Neural-network predictions for known or invented materials (not simulated directly):

At the ML-r2SCAN meta-GGA level, SrSb2O6 [Fddd] shows an electron effective mass m* of 0.42 m₀.
According to ML-r2SCAN meta-GGA, a dilute Ti solute in Ca [No. 217] has an impurity solution energy relative to its pure element of 1.01 eV.
According to ML-r²SCAN+rVV10, P63/mmc Li3As(10-10) on P63mc CdSe(10-10) (remark: this method failed a lab check) has an ideal work of separation (W_sep) of 0.73 J/m^2.
According to ML-r2SCAN meta-GGA, a ZrMo2 contact to AlGaN2(10-10) has an areal energy density of the interface of 0.49 J/m^2.